Estimated by a model fitted to DFT

Within ML-estimated r2SCAN+rVV10, Sc(0001) on VC(001) (rock salt structure) (remark: this method has passed no lab check, and failed one on pairs that react) is found to have a work of separation of 3.6 J/m².
Within ML-estimated r2SCAN+rVV10, TbHg(111) on a Co2FeAl(111) substrate is found to have a work of separation of 3.4 J/m².
Within ML-estimated r2SCAN+rVV10, Tl(10-10) on an InTe(111) substrate is found to have a work of separation of 0.7 J/m².
R-3c NdAlO3(10-14) on P2/c ScNbO4(110) was studied in ML-estimated r2SCAN+rVV10, where its work of separation equals 2.1 J/m².
LuS(100) on a TiRe(100) substrate was studied in ML-estimated r2SCAN+rVV10, where its work of separation equals 2.9 J/m².
Within ML-estimated r2SCAN+rVV10, Ti2InN(0001) on an As(0001) substrate is found to have a work of separation of 2.8 J/m².
Within ML-estimated r2SCAN+rVV10, ZrTe(10-10) on a Li2Te(111) substrate (remark: this method failed a lab check: work of separation) is found to have a work of separation of 0.3 J/m².
Within ML-estimated r2SCAN+rVV10, Pnma ZrGe(001) on I4/mcm Nb5Ge3(110) is found to have a work of separation of 3.1 J/m².
Within ML-estimated r2SCAN+rVV10, P-6m2 WN(0001) on I23 Bi12GeO20(100) (remark: this method failed a lab check: work of separation) is found to have a work of separation of 2.7 J/m².
Within ML-estimated r2SCAN+rVV10, Pnma BeAl2O4(101) on P2/c GdTaO4(001) is found to have a work of separation of 2.4 J/m².
Within ML-estimated r2SCAN+rVV10, LiGa(110) on a ZrS3(001) substrate (remark: this method failed a lab check: work of separation) is found to have a work of separation of 1 J/m².
Within ML-estimated r2SCAN+rVV10, CrSb(0001) on a CuAl2(110) substrate is found to have a work of separation of 2.3 J/m².
Within ML-estimated r2SCAN+rVV10, Au(110) on a ScB12(110) substrate is found to have a work of separation of 3.1 J/m².
Within ML-estimated r2SCAN+rVV10, NbAs(001) on a ZrN(100) substrate is found to have a work of separation of 2.7 J/m².
Pm-3m BaMoO3(100) on R-3 Mo3Te4(01-12) was studied in ML-estimated r2SCAN+rVV10, where its work of separation equals 0.9 J/m².
PdTe2(0001) on a TaRu(110) substrate was studied in ML-estimated r2SCAN+rVV10, where its work of separation equals 2.5 J/m².
Cu3Au(111) on a Hf(0001) substrate was studied in ML-estimated r2SCAN+rVV10, where its work of separation equals 4 J/m².
Within ML-estimated r2SCAN+rVV10, YCu5(0001) on an Al(111) substrate is found to have a work of separation of 3.5 J/m².
Within ML-estimated r2SCAN+rVV10, Fdd2 Y3Ge5(011) on Pnnm RuAs2(010) (remark: this method failed a lab check: work of separation) is found to have a work of separation of 1.9 J/m².
Pd(111) on a TaGe2(0001) substrate was studied in ML-estimated r2SCAN+rVV10, where its work of separation equals 4.1 J/m².
Cu2GeTe3(010) on a MgGeP2(100) substrate was studied in ML-estimated r2SCAN+rVV10 (remark: this method failed a lab check: work of separation), where its work of separation equals 0.8 J/m².
Within ML-estimated r2SCAN+rVV10, ErAs(100) on a Ge(100) substrate (remark: this method failed a lab check: work of separation) is found to have a work of separation of 1.4 J/m².
Within ML-estimated r2SCAN+rVV10, Sr2Nb5O9(001) on an Ag(100) substrate is found to have a work of separation of 1.2 J/m².
Within ML-estimated r2SCAN+rVV10, PdTe2(0001) on a Sc5Si3(0001) substrate is found to have a work of separation of 2.4 J/m².